{"formula": "Y₂GaSbO₇", "sg": "Imma", "xc": "ML-r2SCAN + spin-orbit coupling", "VB spin splitting [meV]": 0.00}
{"formula": "NaCoTiO₄", "sg": "P1̄", "xc": "ML-r2SCAN + spin-orbit coupling", "VB spin splitting [meV]": 0.00}
{"formula": "palladium(II) fluoride", "sg": "I4/mcm", "xc": "ML-r2SCAN + spin-orbit coupling", "VB spin splitting [meV]": 0.00}
{"formula": "Rb₂Hg₃F₈", "sg": "C2/m", "xc": "ML-r2SCAN + spin-orbit coupling", "VB spin splitting [meV]": 0.00}
{"formula": "Ca4Zn3F14", "sg": "P-62m", "xc": "ML-r2SCAN + spin-orbit coupling", "VB spin splitting [meV]": 0.00}
{"formula": "Rb6TeO6", "sg": "R-3", "xc": "ML-r2SCAN + spin-orbit coupling", "VB spin splitting [meV]": 0.00}
{"formula": "AcYTeH₄", "sg": "P1̄", "xc": "ML-r2SCAN + spin-orbit coupling", "VB spin splitting [meV]": 0.00}
{"formula": "LaIr₂P₂", "sg": "P3₂21", "xc": "ML-r2SCAN + spin-orbit coupling", "VB spin splitting [meV]": 65.22}
{"formula": "BaBiO(PO₄)", "sg": "P1̄", "xc": "ML-r2SCAN + spin-orbit coupling", "VB spin splitting [meV]": 0.00}
{"formula": "CaS₄O₁₃", "sg": "C2/c", "xc": "ML-r2SCAN + spin-orbit coupling", "VB spin splitting [meV]": 0.00}
{"formula": "Sn₄₀H₁₆Cl₂N₈O₂", "sg": "C2", "xc": "ML-r2SCAN + spin-orbit coupling", "VB spin splitting [meV]": 13.14}
{"formula": "CaB₄O₆H₂", "sg": "P1̄", "xc": "ML-r2SCAN + spin-orbit coupling", "VB spin splitting [meV]": 0.00}
{"formula": "RbLiAl₂Cl₈", "sg": "R3̄", "xc": "ML-r2SCAN + spin-orbit coupling", "VB spin splitting [meV]": 0.00}
{"formula": "Ce₂Ti₇O₁₇Br₂", "sg": "P2/c", "xc": "ML-r2SCAN + spin-orbit coupling", "VB spin splitting [meV]": 0.00}
{"formula": "Ag₃NbSe₄", "sg": "Pnma", "xc": "ML-r2SCAN + spin-orbit coupling", "VB spin splitting [meV]": 0.00}
{"formula": "C8H16N6S2", "sg": "C2/c", "xc": "ML-r2SCAN + spin-orbit coupling", "VB spin splitting [meV]": 0.00}
{"formula": "Ra2AcTaO6", "sg": "C2/m", "xc": "ML-r2SCAN + spin-orbit coupling", "VB spin splitting [meV]": 0.00}
{"formula": "O₇H₈N₂", "sg": "P6₃/m", "xc": "ML-r2SCAN + spin-orbit coupling", "VB spin splitting [meV]": 0.00}
{"formula": "GdDyO3", "sg": "R-3c", "xc": "ML-r2SCAN + spin-orbit coupling", "VB spin splitting [meV]": 0.00}
{"formula": "K₃InO₃", "sg": "P2₁/c", "xc": "ML-r2SCAN + spin-orbit coupling", "VB spin splitting [meV]": 0.00}
{"formula": "Ti₂Ir₂GaBi", "sg": "I4̄2d", "xc": "ML-r2SCAN + spin-orbit coupling", "VB spin splitting [meV]": 0.09}
{"formula": "AgMg2GaSe4", "sg": "I-42m", "xc": "ML-r2SCAN + spin-orbit coupling", "VB spin splitting [meV]": 20.45}
{"formula": "SrGa2Sb2", "sg": "Pnma", "xc": "ML-r2SCAN + spin-orbit coupling", "VB spin splitting [meV]": 0.00}
{"formula": "Na₃Tl₂Cl₉", "sg": "R3̄c", "xc": "ML-r2SCAN + spin-orbit coupling", "VB spin splitting [meV]": 0.00}
{"formula": "C7H6AgF3As2O2", "sg": "P-1", "xc": "ML-r2SCAN + spin-orbit coupling", "VB spin splitting [meV]": 0.00}
{"formula": "AgAlI₄", "sg": "Pm3̄m", "xc": "ML-r2SCAN + spin-orbit coupling", "VB spin splitting [meV]": 0.00}
{"formula": "Ag₃TiF₇", "sg": "Cm", "xc": "ML-r2SCAN + spin-orbit coupling", "VB spin splitting [meV]": 20.43}
{"formula": "PdGeSe", "sg": "Pca2₁", "xc": "ML-r2SCAN + spin-orbit coupling", "VB spin splitting [meV]": 45.26}
{"formula": "P12H6Br2Cu2FeN8", "sg": "C2/c", "xc": "ML-r2SCAN + spin-orbit coupling", "VB spin splitting [meV]": 0.00}
{"formula": "C11H11InN2O2", "sg": "P-1", "xc": "ML-r2SCAN + spin-orbit coupling", "VB spin splitting [meV]": 0.00}
{"formula": "C₁₀H₁₃N₅O₄", "sg": "P2₁", "xc": "ML-r2SCAN + spin-orbit coupling", "VB spin splitting [meV]": 0.01}
{"formula": "C₁₂H₁₀Br₂N₂O₆", "sg": "P1̄", "xc": "ML-r2SCAN + spin-orbit coupling", "VB spin splitting [meV]": 0.00}